- LaNi6Al12 (space group R-3m): ML-r2SCAN ρλ along the worst axis 30.9 ×10⁻¹⁶ Ω m²
- Ti6CrIn (space group R-3m): ML-r2SCAN ρλ along the worst axis 35.4 ×10⁻¹⁶ Ω m²
- VCuAs (space group Pnma): ML-r2SCAN ρλ along the worst axis 63 ×10⁻¹⁶ Ω m²
- Nb2Pd4CuGe3 (space group P-4m2): ML-r2SCAN ρλ along the worst axis 25.6 ×10⁻¹⁶ Ω m²